Machine-learning estimates, not calculations

compound, theory, remark, result
potassium chloride (100) covered by lithium (100), estimated r2SCAN+rVV10, this method failed a lab check: work of separation, work of separation per unit area 0.21 J m-2
barium magnesium fluoride (010) covered by titanium monoboride (101), estimated r2SCAN+rVV10, this method failed a lab check: work of separation, work of separation per unit area 0.92 J m-2
CuAu₃ (111) covered by VTc (111), estimated r2SCAN+rVV10, -, work of separation per unit area 3.64 J m-2
CuZn (110) on a boron oxide (01−11) substrate, estimated r2SCAN+rVV10, this method failed a lab check: a work of adhesion's change between two substrates, interface separation energy 0.28 J m-2
neodymium oxybromide (001) covered by molybdenum (100), estimated r2SCAN+rVV10, this method failed a lab check: work of separation, work of separation per unit area 0.68 J m-2
I4/mcm TiSb2(110) on C2/c CaGa4O7(100), estimated r2SCAN+rVV10, this method failed a lab check: work of separation, work of separation per unit area 1.75 J m-2
Cmcm YSi(111) on R-3c Zr3O(10-11), estimated r2SCAN+rVV10, -, work of separation per unit area 2.37 J m-2
Sc(0001) on MgO(001) (rock salt structure), estimated r2SCAN+rVV10, this method failed a lab check: a work of adhesion's change between two substrates, interface separation energy 1.13 J m-2